Ag<sub>4</sub>PdPt (Pmmm), neutral missing Pt atom, Pt-rich; ML-r²SCAN+rVV10; formation energy E<sub>f</sub> 1.06 eV
CaNa(SeO4)2 (P-1); ML-r2SCAN; bulk modulus B<sub>0</sub> 38.0 GPa
N<sub>2</sub>O<sub>9</sub>Ti<sub>2</sub> (P-1); ML-r²SCAN+U (remark: without LO-TO splitting); highest Γ-point phonon frequency 1656 cm-1
hexagonal Hf<sub>2</sub>S (0001)/hexagonal AlN (10-10) interface, fit 2; ML-r²SCAN+rVV10 (remark: this method failed a lab check); W<sub>sep</sub> 3.02 J m⁻²